Estimated by a model fitted to DFT

Crystal & Symmetry & Case & Functional & Remark & Result \\
\hline
low quartz (SiO$_{2}$) & - & lithium–sodium complex (Li$_{\mathrm{i}}$–Na$_{\mathrm{i}}$) & ML-DFT-HSE06 & shallow levels aren't counted & (+2/0) thermodynamic transition level above the valence band edge 5.12 eV \\
HfZrO4 & Pc & Be on Hf's site next to Zn on Zr's site, an ordered alloy & ML-estimated DFT-HSE06 & shallow levels aren't counted & (−2/−4) thermodynamic transition level above the valence band edge 1.91 eV \\